None of the values below was calculated or measured; each is a machine-learned estimate of what the named method would yield. Some random noise has been added.

With the surrogate r2SCAN functional, the best-site segregation energy for an interface between amorphous Nb2O5 and Si(001) containing the Ta interstitial (remark: an idealized interface; a learned potential made the glass) works out to -1.27 eV.
Note that the surrogate r2SCAN segregation energy (final minus initial energy as the dopant leaves the semiconductor interior for the best interface site) for O at an interstitial site at the buried interface of PdAs2-covered Si(001) (remark: an idealized interface) is -0.6 eV.
Within the surrogate r2SCAN approximation, the bulk-to-interface segregation energy for an interstitial Pd atom at the boundary between Ge(111) and a film of Hf3Si2 (remark: an idealized interface) takes the value -2.24 eV.
Surrogate r2SCAN energy of segregation (dopant at the optimal interface site minus dopant in the semiconductor) for Ga on the Si sublattice at the boundary between Si(111) and a film of Pd2Ge (Fe2P type) (remark: an idealized interface): -0.57 eV.
Turning to a substitutional Mg atom located at the Ge(111)/WGe2 boundary (remark: an idealized interface), the surrogate r2SCAN interfacial segregation energy amounts to -1.6 eV.
Surrogate r2SCAN | an interface between amorphous Zn0.7Zr0.3O1.3 and Si(001) containing the Co interstitial (remark: an idealized interface; a learned potential made the glass) | segregation energy (minimum dopant energy over interface sites minus its energy within the semiconductor) | -0.43 eV
Using surrogate r2SCAN, we find that the segregation energy (negative when the best interface site is more stable than a site inside the semiconductor) for substitutional Sb at the interface that Ge(001) forms with PdCu (remark: an idealized interface) is -1.0 eV.
Property: segregation energy (best interface site versus semiconductor bulk, negative values favour pile-up); system: one Pt atom in an interstitial position in the interfacial region of Yb3Ge5/SiGe(001) (remark: an idealized interface); surrogate r2SCAN value: -3.75 eV.
Applied to a single Mn interstitial at the interface of Hf5Si3 on SiGe(110) (remark: an idealized interface), surrogate r2SCAN gives the dopant segregation energy as about -2.65 eV.
What does surrogate r2SCAN give for the minimum segregation energy (interface minus semiconductor interior, at the most favourable site) of a substitutional B atom at the interface of Si(110) with an overlayer of PtTe2 (remark: an idealized interface)? about -0.34 eV.
Checked the surrogate r2SCAN segregation energy per dopant atom for a single Pt interstitial at the Si(110) face beneath a layer of NiP3 (relaxed from COD 1526484) (remark: an idealized interface) and got -1.71 eV.
Going by surrogate r2SCAN, the dopant segregation energy for the IrSi (MnP type)/Si(110) heterointerface hosting a single Al atom replacing Si (remark: an idealized interface) should be -1.32 eV.
The surrogate r2SCAN data give the segregation energy (minimum dopant energy over interface sites minus its energy within the semiconductor) for Bi on the Si sublattice at the interface of Sc5Sn3 on Si(001) (remark: an idealized interface) as -1.2 eV.
Using surrogate r2SCAN, we find that the segregation energy for Cr3Si on Si(110) with a single S atom replacing Si at the interface (remark: an idealized interface) is -2.73 eV.
Surrogate r2SCAN | an extra Pd atom between lattice sites at the interface of Ge(110) with an overlayer of Zr5Si3 (remark: an idealized interface) | solute segregation energy (energy with the dopant at its preferred interface site less that with it in the semiconductor) | -2.15 eV
The predicted minimum segregation energy (interface minus semiconductor interior, at the most favourable site) for the ScRh3 (relaxed from COD 2310176)/Si(001) heterointerface hosting one Li atom in an interstitial position (remark: an idealized interface), using surrogate r2SCAN, is -0.87 eV.
